Estimated by a model fitted to DFT

Compound; Space group; Case; Method; Remark; Result
HfZrO4; Pc; nearest-neighbour pair of the O vacancy and Cu at an interstitial site, an ordered alloy; ML-estimated HSE06; -; Fermi-level-dependent binding energy at mid-gap 0.38 eV
monoclinic HfO2; -; Na_Hf-Sr_Hf pair; surrogate HSE06; -; fixed-charge binding energy (q = -3) 0.73 eV
silicon; -; substitutional S on the Si site and a single Fe interstitial side by side; estimated HSE06; shallow levels aren't counted; thermodynamic +1/0 level above the valence band 0.68 eV
α-Al2O3; -; Ca_Al-Ta_Al pair; estimated HSE06; shallow levels aren't counted; thermodynamic charge transition level (+1/0) from the valence band 5.16 eV
rutile GeO2; -; first-neighbour pair formed by the P_Ge substitutional defect and the Sn-on-Ge substitution; ML-estimated HSE06; shallow levels aren't counted; +1/-1 charge-state transition energy above the VBM 3.68 eV
monoclinic ZrO2; -; complex of Cl replacing an O atom and a Nb_Zr substitution; ML-predicted HSE06; -; pair binding energy (Cl_O(0) + Nb_Zr(-1) → Cl_O–Nb_Zr(-1)) 0.57 eV
cubic Sc2O3; Ia-3; Mn_i interstitial beside Si at a Sc site; estimated HSE06; -; binding energy (positive if they attract) (Si_Sc(+1) + Mn_i(0) → Si_Sc–Mn_i(+1)) 0.87 eV
alpha-quartz SiO2; P3221; C_Si-Cr_i pair; ML-HSE06; -; binding energy of the pair in charge state 0 1.5 eV